Estimated by a model fitted to DFT

crystal & theory & work of separation [J/m²] \\
\hline
I4/mcm W5Si3(100) on Pm-3m TiRu(100) & ML-predicted r2SCAN+rVV10 & 3.64 \\